Estimated by a model fitted to DFT

dinickel boride (101) deposited on ScAlN2(010) [wurtzite (10-10)] was studied in ML-estimated r²SCAN+rVV10 (remark: this method failed a lab check: work of separation), where its W_sep equals 2.71 J/m².

Within ML-estimated r²SCAN+rVV10, vanadium nitride (100) deposited on Gd2BiO2(103) is found to have a W_sep of 1.49 J/m².

LaMg(110) deposited on zirconium oxysulfide (110) was studied in ML-estimated r²SCAN+rVV10 (remark: this method failed a lab check: work of separation), where its W_sep equals 1.97 J/m².

hafnium dodecaboride (100) deposited on K2PtS2(001) was studied in ML-estimated r²SCAN+rVV10 (remark: this method failed a lab check: work of separation), where its W_sep equals 0.46 J/m².

molybdenum phosphide (10-10) deposited on zirconium oxysulfide (100) was studied in ML-estimated r²SCAN+rVV10 (remark: this method failed a lab check: work of separation), where its W_sep equals 1.26 J/m².

P63/mmc Tc(10-10) on Pm-3m LaZn(110) was studied in ML-estimated r²SCAN+rVV10, where its W_sep equals 3.29 J/m².

Within ML-estimated r²SCAN+rVV10, the cerium(111)/Ti-terminated Ti2GaC(0001) (211 MAX structure) interface (remark: this method has passed no lab check, and failed one on pairs that react) is found to have a W_sep of 3 J/m².

pentavanadium trisilicide (100) deposited on dicobalt boride (101) was studied in ML-estimated r²SCAN+rVV10, where its W_sep equals 4.89 J/m².

copper(100) deposited on barium iodide (001) was studied in ML-estimated r²SCAN+rVV10 (remark: this method failed a lab check: work of separation), where its W_sep equals 0.65 J/m².

the palladium(111)/lanthanum indate (001) (orthorhombic perovskite structure) interface was studied in ML-estimated r²SCAN+rVV10 (remark: this method failed a lab check: a work of adhesion's change between two substrates), where its W_sep equals 1.68 J/m².

Within ML-estimated r²SCAN+rVV10, sodium bromide (110) deposited on copper gallium sulfide (101) is found to have a W_sep of 0.48 J/m².

Within ML-estimated r²SCAN+rVV10, Pd2B(110) deposited on Ca3SiO(001) (remark: this method failed a lab check: work of separation) is found to have a W_sep of 2.41 J/m².